Estimates from a network trained on simulations for possibly hypothetical materials (not first-principles results):

When a neutral vacant iridium site in Ta₂P₃Ir₃ [Immm] (Ir-rich) is calculated with ML-DFT-r2SCAN, the change of net moment is 0.00 μB.
We ran ML-DFT-r2SCAN on Sr₂Zn₅Ir [Cmcm] and found that its absorption of a small sphere in water (400 to 700 nm) is 20.4 μm²/μm³.